## hexagonal Ca₂Ti₃O₈ [P6₃mc], interchange of one Ca atom and one Ti atom, charge: 0
ML-r²SCAN results
energy to exchange two nearby atoms: 1.53 eV

## monoclinic Zr₂CO [C2/c]
ML-r²SCAN results
bulk modulus: 214 GPa

## MoTe₂(0001) (P6₃/mmc) covered by SiO₂(100) (P4₁2₁2)
ML-r2SCAN+rVV10 results
remark: this method failed a lab check
work of separation: 0.52 J/m²

## rhombohedral BaGaO₂(01-15) slab [R-3m], from the bulk band edges
ML-HSE results
ionization energy: 3.53 eV

## CaI₂(0001) (P-3m1) covered by InGaP₂(100) (P-4m2) [zincblende (110)]
ML-r2SCAN+rVV10 results
remark: this method failed a lab check
work of separation: 0.20 J/m²

## BiAlSeBr4 [I-4], (001) surface
ML-r2SCAN+rVV10 results
surface energy: 0.16 J/m2

## tetragonal CeCuOS [P4/nmm]
ML-r²SCAN results
electronic permittivity by r2SCAN: 7.15

## tetragonal Tb₂Ti₂O₅S₂ [I4/mmm]
ML-r²SCAN results
static dielectric constant: 39.0

## a-Zn₀.₂₂Sb₀.₂₂Te₀.₂₄Se₀.₃₂
ML-r²SCAN results
remark: a learned potential made the glass
static dielectric constant: 24.0

## cubic Mo₃Ni [Pm-3n]
ML-r2SCAN, quasi-harmonic to first order results
mean linear thermal expansion at 300 K by r2SCAN: 6.7 10⁻⁶/K

## Y3Rh2Sn4 [C2/m]
ML-r²SCAN results
bulk modulus: 87 GPa

## Ir(111) on AlF3(11−20) (rhombohedral trifluoride structure)
ML-r2SCAN+rVV10 with HSE06 band edges results
electron barrier: 2.34 eV

## film of Co(0001) on Na₂O(110)
ML-r2SCAN+rVV10 with HSE06 band edges results
electron barrier: 0.57 eV

## Sn [Fd-3m], dilute Pt solute
ML-r²SCAN results
heat of solution from its element: 0.07 eV

## Ti [Im-3m], dilute Rh solute
ML-r²SCAN results
heat of solution from its element: -1.66 eV

## film of Ag(111) on LaPO₄(010)
ML-r2SCAN+rVV10 results
remark: this method failed a lab check
work of separation: 0.49 J/m²

## a-Si₀.₈₂Sr₀.₁₂Al₀.₀₆O₁.₈₅
ML-r²SCAN results
remark: a learned potential made the glass
estimated gap with tail states: 4.49 eV

## rhombohedral Fr₂Rb₂Se [R-3m]
ML-r²SCAN results
bulk modulus: 8.0 GPa

## CuGa2 on 6H-SiC(0001)
ML-r²SCAN results
interface energy: 1.40 J/m²

## orthorhombic TlGe₃SbS₅ [Imm2]
ML-r2SCAN+rVV10 results
mean lattice thermal conductivity with one isotope of each element at 300 K by the Boltzmann equation in r2SCAN: 0.76 W/(m K)

## hexagonal HfPt₆Si₄ [P-6m2]
ML-r²SCAN results
estimated band gap: 0.00 eV

## amorphous B40Mo32Al28 oxynitride with 47% N
ML-r²SCAN results
remark: a learned potential made the glass
static dielectric constant: 11.5

## SrLaCuTe3 [Pnma]
ML-r²SCAN results
mean lattice thermal conductivity with one isotope of each element at 300 K by the Boltzmann equation in r2SCAN: 1.00 W/(m K)

## tetragonal V₂Pd₃RuW₁₀ [I4/mmm]
ML-r²SCAN results
formation energy: -0.02 eV/atom

## tetragonal Ca₃YCu₃O₆Cl₂ [I4mm]
ML-HSE results
estimated band gap: 1.42 eV

## tetragonal TbBi₂O₄F(114) slab [P4/mmm], from the bulk band edges
ML-HSE results
remark: 4f levels left out
ionization energy: 6.04 eV

## orthorhombic Mg₅Ni₆Ge [Immm]
ML-r²SCAN results
plasma frequency: 5.07 eV

## monoclinic KHPO₃F [P2₁]
ML-HSE results
electronic permittivity: 2.09

## Ba3Ac6Co2O15 [P-1]
ML-r2SCANh results
electronic permittivity: 4.27

## Cu2PbF6 [R3]
ML-r2SCAN+U results
bulk modulus: 39.1 GPa

## Si(100)–TiN interface
ML-r2SCAN with HSE06 band edges results
remark: this method failed a lab check
electron barrier: 0.59 eV

## orthorhombic Al₁₃Sn₆Ge₁₅Pt₃W [Amm2]
ML-r²SCAN results
bulk modulus: 80 GPa